Machine-learning estimates, not calculations

[ML-r2SCAN+rVV10] Cmcm Nb2B3(010) on Pnnm NiSb2(101): ideal work of separation = 2.78 J/m2
[ML-r2SCAN+rVV10] NbSb2(20-1)/FeF2(101) (remark: this method failed a lab check: work of separation): ideal work of separation = 0.89 J/m2
[ML-r2SCAN+rVV10] I4/m Ta4N5(001) on Fm-3m ZrC(100): ideal work of separation = 2.71 J/m2
[ML-r2SCAN+rVV10] NbGa3(001)/FeAs2(101) (remark: this method failed a lab check: work of separation): ideal work of separation = 2.48 J/m2
[ML-r2SCAN+rVV10] Rb2PtCl6(110)/SnO2(110): ideal work of separation = 0.37 J/m2
[ML-r2SCAN+rVV10] Fm-3m YP(100) on Fm-3m LiF(100) (remark: this method failed a lab check: work of separation): ideal work of separation = 0.47 J/m2
[ML-r2SCAN+rVV10] ThRh3(111)/Sn(101): ideal work of separation = 3.13 J/m2
[ML-r2SCAN+rVV10] Rb2TeCl6(111)/GaGeTe(0001): ideal work of separation = 0.23 J/m2
[ML-r2SCAN+rVV10] Bi(0001) on SrO-ended SrTiO3(001) (cubic perovskite structure) (remark: this method failed a lab check: a work of adhesion's change between two substrates): ideal work of separation = 0.37 J/m2
[ML-r2SCAN+rVV10] BaO2(110)/AgAlSe2(110): ideal work of separation = 0.46 J/m2
[ML-r2SCAN+rVV10] ZrN(110) with a Re(0001) overlayer (remark: this method has passed no lab check, and failed one on pairs that react): ideal work of separation = 4.06 J/m2
[ML-r2SCAN+rVV10] Ge2Sb2Te5(0001)/XeF3(10-1): ideal work of separation = 1.05 J/m2
[ML-r2SCAN+rVV10] Tb(10-10)/MgAl2C2(0001) (remark: this method failed a lab check: work of separation): ideal work of separation = 2.16 J/m2
[ML-r2SCAN+rVV10] NbC(100)/PtS(101) (remark: this method failed a lab check: work of separation): ideal work of separation = 1.45 J/m2
[ML-r2SCAN+rVV10] Lu(10-10)/SrNbO3(010): ideal work of separation = 2.4 J/m2
[ML-r2SCAN+rVV10] PtCoO2(11−20) with a Co(0001) overlayer (remark: this method has passed no lab check, and failed one on pairs that react): ideal work of separation = 3.13 J/m2
[ML-r2SCAN+rVV10] ScAl3(110)/FeAs2(010) (remark: this method failed a lab check: work of separation): ideal work of separation = 2.02 J/m2
[ML-r2SCAN+rVV10] I4/mmm ZrH2(112) on Pbcm TlF(100) (remark: this method failed a lab check: work of separation): ideal work of separation = 0.73 J/m2
[ML-r2SCAN+rVV10] Al-terminated LiAlO2(101) with a CuZn(110) overlayer (remark: this method failed a lab check: a work of adhesion's change between two substrates): ideal work of separation = 1.26 J/m2
[ML-r2SCAN+rVV10] Y2BiO2(103)/V3B2(100): ideal work of separation = 2.29 J/m2
[ML-r2SCAN+rVV10] tetragonal YSi2(001)/Sb2AsS2(20-1) (remark: this method failed a lab check: work of separation): ideal work of separation = 0.59 J/m2
[ML-r2SCAN+rVV10] Co2FeAl(110)/Ti3AlN(100): ideal work of separation = 3.71 J/m2
[ML-r2SCAN+rVV10] DyH2(110)/RbSmSe2(10-14) (remark: this method failed a lab check: work of separation): ideal work of separation = 0.88 J/m2
[ML-r2SCAN+rVV10] IrSi(011) with a Fe(110) overlayer (remark: this method has passed no lab check, and failed one on pairs that react): ideal work of separation = 3.58 J/m2